## amorphous Ca₀.₄₉Si₀.₃₈P₀.₁₃O₁.₅₇
ML-r2SCAN+rVV10 results
remark: a learned potential made the glass
density ρ: 2.8 g/cm^3

## amorphous lanthanum yttrium oxynitride (Y/(La+Y) = 0.2, N/(N+O) = 0.09)
ML-r2SCAN+rVV10 results
remark: a learned potential made the glass
density ρ: 5.9 g/cm^3